Approximate values from a learned model for known or invented materials (not first-principles results)

| Formula | Space group | Theory | Plasmonic quality −ε1/ε2 at 633 nm |
|---|---|---|---|
| PtZn3TiSc2Mg4La2 | P63mc, no. 186 | ML-r2SCAN | 0.34 |
| SrLaFeCuGe3 | Cmcm | ML-r2SCAN | 0.01 |
| GaAlCu14 | P4/mmm, no. 123 | ML-r2SCAN | 2.59 |
| Cr2LiN3 | P-3m1, no. 164 | ML-r2SCAN | 0.03 |
| Nb2HfB | P21/m, no. 11 | ML-r2SCAN | 0.09 |
| GaY4GeN2 | P-6m2, no. 187 | ML-r2SCAN | 0.21 |
| NiBeZr3N4 | I-42m, no. 121 | ML-r2SCAN+rVV10 | 0.09 |
| SrCu2N2 | Pmmm | ML-r2SCAN+rVV10 | 0.12 |
| Pt10Cu2Co6Fe3 | C2/m, no. 12 | ML-r2SCAN | 0.28 |
| Co4CaB | P6/mmm, no. 191 | ML-r2SCAN | 0.23 |
| Ni2Sn2IrRuPt2 | F-43m | ML-r2SCAN | 0.17 |
| VSc2CaGe4 | P4/mmm, no. 123 | ML-r2SCAN | 0.02 |
| Nb10Ag2Au3Se30 | C2/m | ML-r2SCAN+rVV10 | 0.00 |
| MgIr3Pt4 | Immm | ML-r2SCAN | 0.65 |
| NSb2 | P-3m1, no. 164 | ML-r2SCAN+rVV10 | 0.09 |
| Re5DyHf2 | Pbam, no. 55 | ML-r2SCAN | 0.06 |
| Ga4Au3PtSr2 | P-4m2, no. 115 | ML-r2SCAN | 0.78 |
| Ti8Cu2Mo3Ir | Cmmm | ML-r2SCAN | 0.07 |
| Sn4InLa3 | Fmm2, no. 42 | ML-r2SCAN | 0.02 |
| Ba3Pt3In8 | C2/m | ML-r2SCAN | 0.28 |
| LaAuRhGaSb | P4/nmm | ML-r2SCAN | 0.10 |
| Zn2Pd8V | C2/m, no. 12 | ML-r2SCAN | 0.34 |
| Ir3ZrSc2 | P-3m1, no. 164 | ML-r2SCAN | 0.30 |
| AuCuCaLa | Amm2, no. 38 | ML-r2SCAN | 0.67 |
| Y3Pd2Ge7 | Cmmm | ML-r2SCAN | 0.24 |
| AlCuGa2 | Imm2, no. 44 | ML-r2SCAN | 0.56 |
| PdSrBN | P4/nmm, no. 129 | ML-r2SCAN | 0.00 |
| Cu2Al3La | P4/mmm, no. 123 | ML-r2SCAN | 0.07 |
| Cu2Ni4Si3 | C2/m, no. 12 | ML-r2SCAN | 0.20 |
| Au5Cu6Sb | Immm, no. 71 | ML-r2SCAN | 1.14 |
| Na3Ag2Sr2 | Cmcm, no. 63 | ML-r2SCAN | 2.19 |
| Mg5In4Al | P4/mmm | ML-r2SCAN | 0.84 |